Surrogate-model predictions

Formula; Space group; System; Functional; Remark; Result
wurtzite AlN; -; C on Al's site next to Ti on Al's site; ML-HSE06; -; pair binding energy (C_Al(-1) + Ti_Al(-1) → C_Al–Ti_Al(-2)) 1.46 eV
silicon; -; Pd(Si) diffusing via V(Si), q = -1; ML-predicted HSE06; -; hopping barrier for long-range diffusion 1.22 eV
alpha-quartz SiO2; P3221; F on O's site next to Sb on Si's site; ML-HSE06; -; binding energy (positive if they attract) (F_O(+1) + Sb_Si(+1) → F_O–Sb_Si(+2)) -0.81 eV
β-Ga2O3; -; first-neighbour pair formed by a single Fe atom replacing Ga and Cd at a site normally held by Ga; estimated HSE06; -; energy gain upon Cd_Ga(0) + Fe_Ga(+1) → Cd_Ga–Fe_Ga(+1) 0.4 eV
4H-SiC; -; Ti on interstitial sites [+1]; ML-estimated r2SCAN; -; activation energy for migration 2.89 eV
c-BN; -; nearest-neighbor pair of substitutional Ti on the B sublattice and Sc substituting for B; ML-HSE06; shallow levels aren't counted; CBM-referenced depth of ε(0/-1) 0.88 eV
ferroelectric orthorhombic HfO2; -; substitutional fluorine on the oxygen sublattice paired with lutetium at a hafnium site; ML-HSE06; -; binding energy (positive if they attract) (F_O(+1) + Lu_Hf(0) → F_O–Lu_Hf(+1)) 0.24 eV
α-Al2O3; -; Cl on O's site next to Si on O's site; surrogate HSE06; shallow levels aren't counted; transition level above valence band (+3/+1) 2.7 eV
monoclinic ZrO2; -; Ti_Zr-Ni_i pair; surrogate HSE06; -; complex binding energy, Ti_Zr(-1) + Ni_i(-1) → Ti_Zr–Ni_i(-2) 0.55 eV
BeO; -; Fe_Be with a neighbouring V_Be in the -1 charge state, wurtzite; ML-predicted r2SCAN; -; migration barrier 2.15 eV
bixbyite In2O3; -; fluorine at an oxygen site paired with lithium in place of one indium atom; ML-predicted HSE06; shallow levels aren't counted; 0/-1 thermodynamic level (from VBM) 0.92 eV
LaAlO3; R-3c; Sb migration by the interstitial mechanism, rhombohedral, charge +3; ML-predicted r2SCAN; -; migration barrier 1.79 eV
HfZrO4; Pc; La substituting for Hf immediately neighbouring a single Mg atom replacing Zr, an ordered alloy; ML-predicted HSE06; shallow levels aren't counted; transition level above valence band (+2/+1) 0.43 eV
β-Si3N4; -; Ca substituting for Si with Mg on the Si sublattice as its nearest neighbour; ML-HSE06; -; binding energy (positive if they attract) (between neutral defects) 1.92 eV